Within ML-HSE, a (101) slab of Y(OH)₂F (space group No. 11) (from the bulk band edges) is found to have a VBM depth below vacuum of 7.55 eV.
Within ML-r²SCAN, HgAs₂S₄ (space group No. 1) is found to have an E_f of -0.14 eV/atom.
a-GeSiAsTe (atomic ratio Ge:Si:As:Te = 19:12:5:64) was studied in ML-HSE (remark: a learned potential made the glass), where its estimated band gap (tail states excluded) equals 1.38 eV.
The (10-11) surface of Sc6CuP2 (space group P-62m) was studied in ML-r²SCAN, where its surface energy γ equals 1.37 J m⁻².